Rough figures, taken from calculations and perturbed at random.

The value we adopt for the approximate r²SCAN lowest energy found relative to the nearest pair (charge 0, 3.64 Å apart) of F on O's site next to Li on Mg's site in MgO (Fm-3m) is about 0.46 eV.
Here the lowest energy found relative to the nearest pair (charge -1, 4.47 Å apart) for Al on Ga's site next to Be on Ga's site in beta-Ga2O3 (C2/m) is given by approximate r²SCAN as about -0.3 eV.
Here the lowest energy found relative to the nearest pair (charge 0, 4.92 Å apart) for F on O's site next to N on O's site in ZrSiO4 (I41/amd) is given by approximate r²SCAN as 0.39 eV.
Checked the approximate r²SCAN lowest energy found relative to the nearest pair (charge -2, 4.54 Å apart) for Ca on Hf's site next to Ti on Hf's site in monoclinic HfO2 (P21/c) and got about 0.27 eV.
For Cd on Ga's site next to Zn on Ga's site in zinc-blende GaP (F-43m), the lowest energy found relative to the nearest pair (charge -2, 5.45 Å apart) at the approximate r²SCAN level of theory is about -0.21 eV.
Next is the tin–calcium complex (Sn$_\text{Hf}$–Ca$_\text{Hf}$) in m-HfO$_2$, where approximate r²SCAN puts the lowest energy found relative to the nearest pair (charge -2, 4.54 Å apart) at about 0.03 eV.
When the germanium–fluorine complex (Ge$_\text{Y}$–F$_\text{O}$) in cubic Y$_2$O$_3$ (No. 206) is treated with approximate r²SCAN, the lowest energy found relative to the nearest pair (charge +2, 4.22 Å apart) is 0.65 eV.
Method: approximate r²SCAN; property: lowest energy found relative to the nearest pair (charge +1, 4.01 Å apart); structure: Bi on Ge's site next to Sn on Ge's site in diamond-cubic Ge (Fd-3m); value: about 0.08 eV.
For a system consisting of the titanium–nitrogen complex (Ti$_\text{In}$–N$_\text{O}$) in bixbyite In$_2$O$_3$ (No. 206), the approximate r²SCAN lowest energy found relative to the nearest pair (charge 0, 3.83 Å apart) is about 0.13 eV.
Approximate r²SCAN puts the lowest energy found relative to the nearest pair (charge +1, 3.61 Å apart) for the vacancy–phosphorus complex (V$_\text{C}$–P$_\text{Si}$) in 4H-SiC at 1.38 eV.
The value we adopt for the approximate r²SCAN lowest energy found relative to the nearest pair (charge 0, 4.17 Å apart) of the zirconium–nitrogen complex (Zr$_\text{Sc}$–N$_\text{O}$) in cubic Sc$_2$O$_3$ is 0.4 eV.
Question: For the vacancy–tungsten complex (V$_\text{O}$–W$_\text{Hf}$) in baddeleyite-type HfO$_2$, what is the lowest energy found relative to the nearest pair (charge +4, 4.98 Å apart) in approximate r²SCAN? Answer: -0.2 eV.
Note that the approximate r²SCAN lowest energy found relative to the nearest pair (charge 0, 4.03 Å apart) for the nitrogen–fluorine complex (N$_\text{O}$–F$_\text{O}$) in rhombohedral AlLaO$_3$ (No. 167) is about 0.08 eV.
Going by approximate r²SCAN, the lowest energy found relative to the nearest pair (charge -1, 4.44 Å apart) for the oxygen–nitrogen complex (O$_\text{S}$–N$_\text{S}$) in tungstenite (WS$_2$) (No. 194) should be 0.1 eV.
The lowest energy found relative to the nearest pair (charge +2, 5.45 Å apart) obtained with approximate r²SCAN for the antimony–bismuth complex (Sb$_\text{Si}$–Bi$_\text{Si}$) in Si is about -0.2 eV.
Entry for the titanium–selenium complex (Ti$_\text{Mo}$–Se$_\text{S}$) in 2H-MoS$_2$ (No. 194): approximate r²SCAN lowest energy found relative to the nearest pair (charge -2, 4.61 Å apart) = about -0.01 eV.
Note on the niobium–carbon complex (Nb$_\text{Zr}$–C$_\text{O}$) in monoclinic ZrO$_2$: lowest energy found relative to the nearest pair (charge -1, 4.63 Å apart) with approximate r²SCAN is about 0.8 eV.
